Provenance: each value below was estimated by a machine-learned model emulating the named method, and none was calculated or measured. Some random noise has been added.

Method: ML-DFT-r2SCAN; property: minimum segregation energy (interface minus semiconductor interior, at the most favourable site); structure: Ga on the Si sublattice at the interface between WB₂ and Si (111) (remark: an idealized interface); value: -1.0 eV.
ML-r2SCAN+rVV10 puts the work of separation (relaxed, with the impurity staying on whichever surface gives the lower energy) for W (110) bonded to IrO₂ (100) (rutile type) with 1.2e15 H atoms per square centimetre in between (remark: this method has passed no lab check, and failed one on pairs that react) at 3.3 J m-2.
What does ML-DFT-HSE06 give for the total binding energy (energy released on assembling the neutral cluster from isolated neutral defects) of a single AsSV defect in silicon (Si)? about 4.67 eV.
Note on one Ni atom in an interstitial position attached to a vacant site bordered by one P in substitutional positions in Ge: incremental binding energy (separate cluster and interstitial minus the combined complex, all neutral) with ML-DFT-HSE06 is about 3.75 eV.
At the ML-DFT-r2SCAN level, the relaxed work of separation for Ni₂Si (210) (Co2Si type) coated with W (110), with an amount of H equivalent to 0.50 ML at the boundary (remark: not checked against measurements) is about 2.78 J m-2.
In the ML-DFT-r2SCAN description of the Se-on-Si substitution at the junction of ScAs and Si (001) (remark: an idealized interface), the segregation energy (dopant energy at the best interface site minus that inside the semiconductor) is about -1.78 eV.
